A fitted model's guesses (not calculations):

- Ru(10-10) (P6₃/mmc) on top of AlAs(111)A (F-43m): ML-r2SCAN+rVV10 with HSE06 band edges (remark: this method failed a lab check) n-type Schottky barrier height 0.97 eV
- BaCa2V2O8 in C2, (22-1) surface, from the bulk band edges: ML-HSE06 valence band maximum below the vacuum level 7.92 eV
- tetragonal LiIn₃P₂Se₂ in P-4m2, Ni_Li: ML-r2SCAN+rVV10 with HSE06 band edges (remark: further charges may be stable) (0/+1) thermodynamic transition level above the valence band edge 1.03 eV
- monoclinic Ca₂PtO₄ in P2₁/c, single Ca ↔ Pt site swap, charge: 0: ML-r²SCAN E_f (close antisite pair) 2.69 eV
- non-crystalline Ge-Si-Lu-O (cation ratio Ge:Si:Lu = 74:16:10): ML-r2SCAN+rVV10 (remark: a learned potential made the glass) E 54 GPa
- Cd₀.₃₇₅Zn₀.₆₂₅S/Al₀.₃₇₅Ga₀.₆₂₅As₀.₅P₀.₅ heterojunction (substrate: GaAs(001)): ML-HSE06 + SOC (remark: this method failed a lab check) ΔEc (Al₀.₃₇₅Ga₀.₆₂₅As₀.₅P₀.₅ relative to Zn₀.₆₂₅Cd₀.₃₇₅S) 0.42 eV
- monoclinic Ca₂SnVO₆ in P2₁/c: ML-r2SCAN+U and HSE06 clamped-ion dielectric permittivity ε(∞) 4.44
- orthorhombic CaLaCeAs₄Pd₄ in Pmmm: ML-r²SCAN intraband plasma frequency 2.52 eV
- single-layer MoSSe (Se side down) contacted by Ta₂Se: ML-r2SCAN+rVV10 with HSE06 band edges (remark: this method failed a lab check) n-type Schottky barrier height 0.41 eV
- monoclinic Pa₂O₅ in C2/c: ML-HSE06 formation energy from the elements -3.64 eV/atom
- orthorhombic Mg₂SiS₄ in Pnma, S_Si: ML-r2SCAN with HSE06 band edges (remark: further charges may be stable) (0/+1) thermodynamic transition level above the valence band edge 1.23 eV
- tetragonal Zr₃Ti₃Sn₂Ru in P4/mmm: ML-r²SCAN intraband plasma frequency 2.27 eV
- cubic CuFe₅O₈ in F-43m: ML-r2SCAN+U (remark: without LO-TO splitting) ω_max(Γ) 640 cm-1
- hexagonal YSi₂ in P6₄22: ML-PBEsol + SOC resistivity ρ at 300 K 35.3 μΩ-cm
- SrSnF6 in C2/c, at 300 K: ML-r²SCAN isotopically pure lattice thermal conductivity 1.20 W m⁻¹ K⁻¹
- Pt(001)–lithiophosphate-structured Li₃PO₄(010) interface: ML-r2SCAN+rVV10 (remark: this method failed a lab check) work of separation W_sep 0.76 J/m²
- trigonal La₉Zr₂Zn₁₆Pt₇Au₃ in P-3: ML-r²SCAN estimated electronic band gap 0.00 eV
- monoclinic Mg₆Ge₂C₃ in C2/m: ML-HSE06 estimated electronic band gap 0.00 eV
- tetragonal NaCa₂Al₂N₂F in P4/nmm: ML-r²SCAN bulk modulus B 74 GPa
- Ge(100) (Fd-3m) with a La₂O₃(110) (Ia-3) overlayer: ML-r2SCAN+rVV10 with HSE06 band edges ΔEv (La₂O₃ relative to Ge) -3.48 eV
- LaSr on amorphous Al2O3: ML-r²SCAN (remark: a learned potential made the glass) work of separation with slabs frozen at the interface geometry 2.70 J/m²
- HfO₂(100) (P4₂/nmc) with an YBO₃(100) (Cmcm) overlayer: ML-r2SCAN+rVV10 with HSE06 band edges ΔEv (YBO₃ relative to HfO₂) -0.23 eV
- tetragonal La₂RhIn₈(3 1 1) slab in P4/mmm: ML-r²SCAN surface energy per unit area 0.84 J/m²
- Hf₂Ge(211) (I4/mcm) on top of ScAlN₂(110) (Pmc2₁) [wurtzite (10-10)]: ML-r2SCAN+rVV10 with HSE06 band edges (remark: this method failed a lab check) n-type Schottky barrier height 1.54 eV
- BaSi on 3C-SiC(001): ML-r2SCAN with HSE06 band edges (remark: this method failed a lab check) n-type Schottky barrier height 0.41 eV
- amorphous As95Ti5 oxynitride with 19% N: an ML model of a learned potential density 3.93 g/cm3
- Ta₂Ni/ZnS(001) Schottky junction: ML-r²SCAN interface energy E_int 0.69 J/m²
- cubic ordered BeCd₀.₅Hg₀.₅Te₂ in F23: ML-HSE06 clamped-ion dielectric permittivity ε(∞) 8.1
- orthorhombic TaAlO₄(0 1 0) slab in Cmce: ML-r²SCAN valence band maximum below the vacuum level 7.73 eV
- cubic Y₃ScO₆ in Ia-3, N_O, under the most favorable growth conditions for the defect: ML-r2SCAN with HSE06 band edges (remark: further charges may be stable) formation energy for EF in the middle of the band gap 1.88 eV
- orthorhombic Ru₂Zn₂B in Cmcm: ML-HSE06 estimated electronic band gap 0.00 eV
- Pd(111)–M′-fergusonite-structured YTaO₄(010) interface: ML-r2SCAN+rVV10 with HSE06 band edges n-type Schottky barrier height 1.75 eV